Values estimated by a neural network for materials that may not exist

ML-HSE06 predicts that In3MgP5Te [P1, No. 1] has a predicted VBM–CBM gap of 1.6 eV.